GaN(000-1) covered by LaOs2 was studied in ML-r2SCAN, where its interface energy equals 0.26 J/m².
Re on AlAs(110) was studied in ML-r2SCAN, where its interface energy equals 1.62 J/m².
Within ML-r2SCAN, c-BN(001) covered by ErAs is found to have an interface energy of 4.00 J/m².
In2AsP(001) covered by Ga was studied in ML-r2SCAN, where its interface energy equals 0.40 J/m².
O-terminated diamond(111) covered by Pt was studied in ML-r2SCAN, where its interface energy equals -0.22 J/m².
VZn3 on AlN(000-1) was studied in ML-r2SCAN, where its interface energy equals 1.83 J/m².
diamond(110) covered by Sc5Si3 was studied in ML-r2SCAN, where its interface energy equals 3.46 J/m².
LaPd3 on GaN(0001) was studied in ML-r2SCAN, where its interface energy equals 1.18 J/m².
Si(100) covered by NiB, with interfacial Er was studied in ML-r2SCAN, where its interface energy equals 0.26 J/m².
AlAs(001) covered by NbO was studied in ML-r2SCAN, where its interface energy equals -0.80 J/m².
Within ML-r2SCAN, AlP(001) covered by Pd is found to have an interface energy of -1.47 J/m².
Si(111) covered by PtSn4 was studied in ML-r2SCAN, where its interface energy equals 0.58 J/m².
Within ML-r2SCAN, Si(100) covered by Mn3GaC is found to have an interface energy of 2.23 J/m².
Ni2In3 on AlGaSb2(001) was studied in ML-r2SCAN, where its interface energy equals 0.75 J/m².
Within ML-r2SCAN, Ru2Si on InP(001) is found to have an interface energy of 0.71 J/m².
AlGaSb2(110) covered by IrSn was studied in ML-r2SCAN, where its interface energy equals 0.38 J/m².